Approximate values: calculated results with some random noise added.

The short answer is that the approximate HSE charge-state transition level (1−/3−) referenced to the VBM for C_O–Hᵢ in alpha-Al₂O₃ (remark: the host may rearrange around C_O–H_i(-3)) is 7.94 eV.
Using approximate r²SCAN, we find that the segregation energy from bulk Si for the Si-on-Si₀.₇₅Ge₀.₂₅(001) heterojunction with Mg incorporated on an interfacial Ge or Si lattice site (at a coverage of 1.66 × 10¹⁴ atoms cm⁻²) (remark: the alloy is an ordered stand-in) is about -0.25 eV.
The approximate r²SCAN+rVV10 with HSE06 band edges prediction for the conduction band offset E_c(top layer) − E_c(bottom layer) of a bilayer with ZrNI on top of ZrNCl is about 0.2 eV.
The approximate HSE functional places the charge-state transition level (3+/1+) referenced to the VBM for F_N–Sn_Ga in wurtzite GaN (P6₃mc) at about 1.8 eV.
Our approximate HSE06 + spin-orbit coupling estimate of the conduction band offset E_c(second layer) − E_c(first layer) for an AlAsSb (Sb fraction 0.8125)/InGaSb (In fraction 0.625) heterostructure grown on AlSb(001) is -0.54 eV.
The value we adopt for the approximate r²SCAN E_seg (relative to bulk Si₀.₅Ge₀.₅) of a substitutional As impurity (Ge or Si site) at the Si₀.₅Ge₀.₅-on-Si(110) interface (at a coverage of 1.19 × 10¹⁴ atoms cm⁻²) (remark: the alloy is an ordered stand-in) is -0.02 eV.
Result for an AlAsSb (Sb fraction 0.625)/GaAsSb (Sb fraction 0.875) heterostructure grown on InP(001), approximate HSE06 + spin-orbit coupling level, conduction band offset E_c(second layer) − E_c(first layer): -0.07 eV.
Result for a bilayer with BiOBr on top of GaS (remark: this method failed a lab check: barrier for holes), approximate r²SCAN+rVV10 with HSE06 band edges level, valence band offset E_v(bottom layer) − E_v(top layer): about 1.11 eV.
The approximate r²SCAN+rVV10 with HSE06 band edges result for the conduction band offset E_c(film) − E_c(substrate) of R-3m Ba3P2O8(01-15) on I-4 ZnAl2Se4(100) is 4.04 eV.
When Sb incorporated on Ge or Si sites at the boundary between the Ge layer and the underlying Si(110) (at a coverage of 0.8 × 10¹⁴ atoms cm⁻²) is treated with approximate r²SCAN, the segregation energy from bulk Si is -0.10 eV.
Note on a vacancy of La next to a vacancy of O in hexagonal La2O3 (P-3m1) (remark: the host may rearrange around v_La–v_O(+1); the host may rearrange around v_La(-1)): binding energy (isolated defects minus complex) for (Va_La-Va_O)[1+] from Va_La[1−] + Va_O[2+] with approximate PBE0 is about 0.93 eV.
The approximate r²SCAN prediction for the grain boundary segregation free energy of C in Co at 750 K is about -0.7 eV.
For the ΔE for solute transfer (bulk GaAs → bulk Al₀.₂₅Ga₀.₇₅As) of the Al₀.₂₅Ga₀.₇₅As/GaAs(001) heterostructure with an interfacial As atom replaced by N (at a coverage of 1.56 × 10¹⁴ atoms cm⁻²), approximate HSE yields about -0.25 eV.
Method: approximate PBE0; property: binding energy (isolated defects minus complex) for (Sn_Si-Hᵢ)[1−] from Sn_Si[0] + Hᵢ[1−]; structure: Sn_Si–Hᵢ in alpha-quartz O₂Si (P3₂21); value: 2.12 eV.
Next is an AlAsP (P fraction 0.4375)/GaP heterostructure grown on GaP(001), where approximate HSE06 + spin-orbit coupling puts the valence band offset E_v(first layer) − E_v(second layer) at about -0.26 eV.
Within the approximate r²SCAN approximation, the grain boundary segregation free energy for the Ru(Cu) alloy at 700 K takes the value about -0.30 eV.
Turning to a bilayer with PbI₂ on top of BiClTe, the approximate r²SCAN+rVV10 with HSE06 band edges conduction band offset E_c(top layer) − E_c(bottom layer) amounts to 0.17 eV.
We report the approximate PBE0 binding energy (isolated defects minus complex) for (Va_Mg-Hᵢ)[1−] from Va_Mg[2−] + Hᵢ[1+] for a vacancy of Mg next to interstitial H in MgO (Fm-3m) as about 2.43 eV.
